Surrogate-model predictions

* β-Ga2O3, complex of a Re_Ga substitution and Zr at a Ga site: ML-predicted HSE06 (remark: shallow levels aren't counted) thermodynamic charge transition level (+3/+2) from the valence band 2.15 eV
* θ-Al2O3, missing Al atom beside S replacing an O atom: ML-estimated HSE06 (remark: shallow levels aren't counted) transition level above valence band (+2/+1) 1.76 eV